ML estimates (not first-principles results)

[ML-DFT-r2SCAN] ordered Ta0.8Nb0.2Rh (P4/mmm, no. 123): incompressibility = 253 GPa
[ML-DFT-r2SCAN] glassy Mg27C34H39 (2.333 g/cm3) (remark: a learned potential made the glass): ε_s = 9.9
[ML-r²SCAN+U+rVV10] Fr2NaMoCl6 (Fm-3m): electron effective mass = 1.14 mₑ
[ML-r²SCAN+rVV10] Pd(110)/single-layer PbI2 junction: ideal work of separation (unrelaxed) = 1.54 J m-2
[ML-r²SCAN+rVV10 with HSE06 band edges] R-3m Sb(0001) on Cmce TlO(111) (remark: this method failed a lab check): electron barrier height = 0.11 eV
[ML-DFT-r2SCAN] NiSi2 on In2AsP(001): specific interfacial energy = 0.89 J m-2
[ML-r²SCAN+rVV10 with HSE06 band edges] Al5C3N(0001) [P63/mmc] covered by MoC(11-20) [P-6m2] (remark: this method failed a lab check): electron barrier height = 0.69 eV
[ML-DFT-r2SCAN] MoRu4Cl2Cu (I41/amd, no. 141): incompressibility = 80 GPa
[ML-DFT-r2SCAN] VNi2Ga on CdSe(10-10): specific interfacial energy = 0.64 J m-2
[ML-r²SCAN+D3] glassy Si19As27Te13Se41 (remark: a learned potential made the glass): estimated E_g (without band tails) = 1.71 eV
[ML-r²SCAN+rVV10] Rb3InAs2 (P21/c, no. 14), temperature: 300: Tr(κ_L)/3 of the isotopically pure material at 300 K (BTE, r2SCAN functional) = 0.37 W m-1 K-1
[ML-r²SCAN+rVV10] glassy 55.6GeO2·25.6ZrO2·11.1Sc2O3·7.8SiO2 (remark: a learned potential made the glass): formation energy E_f = -2.62 eV per atom
[ML-DFT-r2SCAN] ordered In0.5Ga0.5GeSbO6 (P42nm, no. 102), temperature: 300 K: phonon thermal conductivity of the isotopically pure crystal = 18.1 W m-1 K-1
[an ML model of a dielectric-dependent hybrid + spin-orbit coupling] KNbO3/Sr0.5Ca0.5HfO3 on KTaO3(001) (remark: this method failed a lab check): VBM of KNbO3 relative to Sr0.5Ca0.5HfO3 = 0.42 eV
[ML-DFT-r2SCAN] CrW2N3 (Cmcm, no. 63): incompressibility = 293 GPa
[ML-r²SCAN+rVV10 with HSE06 band edges] NaBr(100) [Fm-3m] grown on SnO2(100) [P42/mnm]: VBM of NaBr relative to SnO2 = 1.30 eV
[ML-r²SCAN+rVV10 with HSE06 band edges] KLaSe2 (R-3m, no. 166), substitutional Zr impurity at the La site (remark: further charges may be stable): (1+/0) level relative to the valence band maximum = 2.33 eV
[ML-DFT-HSE06] K2S3 (Cmc21, no. 36): high-frequency dielectric constant = 3.65
[an ML model of the study of a defect (r²SCAN, against HSE06's band edges, with one trapped carrier's self-interaction removed)] Sn3GeO5 (P21, no. 4), substitutional Al impurity at the Sn site (remark: further charges may be stable): defect formation energy at mid-gap under the most favorable growth conditions = 1.96 eV
[an ML model of the study of adsorption in HSE06+D4 (starting from r²SCAN's structures)] MnFeGa2 (R-3m), (01-15) surface: adsorption energy E_ads of OH calculated using HSE06 with the D4 dispersion correction = -0.48 eV
[ML-HSE06 + spin-orbit coupling] GaSb/In0.625Al0.125Ga0.25As on InP(001) (remark: this method failed a lab check): VBM of GaSb relative to In0.625Al0.125Ga0.25As = 0.89 eV
[ML-r²SCAN+rVV10] RbLiInBr5 (C2/c, no. 15): electron effective mass = 0.57 mₑ
[ML-DFT-r2SCAN] LaThTaO6 (P-31c) (remark: without LO-TO splitting): maximum zone-center phonon frequency (no LO-TO splitting) = 732 cm^-1
[ML-DFT-r2SCAN] Ga2SiO5 (P21/c, no. 14): low-frequency dielectric constant = 8.8
[ML-r²SCAN+U] Cd2Mn3O8 (C2/m, no. 12), temperature: 300 K: phonon thermal conductivity of the isotopically pure crystal = 11.6 W m-1 K-1
[ML-DFT-PBEsol] YAgGe (P63mc, no. 186): room-temperature resistivity = 43.6 μΩ-cm
[ML-DFT-r2SCAN] SiO2/HfO2 (amorphous, oxide dipole layer with Ra/Eu = 75/25) (remark: a learned potential made the glass; this method failed a lab check; the HfO2 is largely crystalline): V_t shift = -1.036 V
[ML-DFT-HSE06] NiB4H8O9 (Pnma, no. 62), substitutional Al impurity at the Ni site (remark: further charges may be stable): (1+/0) level relative to the valence band maximum = 4.69 eV
[ML-DFT-r2SCAN] (021)-oriented SbN9 surface (P21, no. 4): specific surface energy = 0.12 J m-2
[ML-r²SCAN+rVV10] glassy 52.7Al2O3·47.3GeO2 (remark: a learned potential made the glass): Young modulus = 133 GPa
[ML-DFT-r2SCAN] crystalline In3TaN4/Al2O3, with 7 O/nm² at the interface (remark: a learned potential made the glass; this method failed a lab check): gate electrode EWF = 5.31 eV
[ML-DFT-r2SCAN] SrPdGa2Ge (Imm2, no. 44): plasma frequency ω_p = 4.90 eV